# Learned estimates of DFT results for known or invented materials

| formula | symmetry | functional | energy of formation [eV/atom] |
|---|---|---|---|
| Cs$_2$AcF$_6$ | P$\bar{6}$2m | ML-DFT (r2SCAN) | -3.42 |
| HfSiF$_8$ | Pmma | ML-r2SCAN+rVV10 | -3.69 |
| Sr$_3$GeI$_2$ | C2/m | ML-r2SCAN+rVV10 | -1.34 |
| Rb$_2$Sb$_3$Cl$_9$ | P6$_3$/mmc | ML-r2SCAN+rVV10 | -1.38 |